Surrogate-model predictions for real and hypothetical materials (not simulated directly)

Compound; Space group; Theory; Incompressibility [GPa]
Ni₂Co₁₂P₇; P6̄, hexagonal; ML-r²SCAN; 233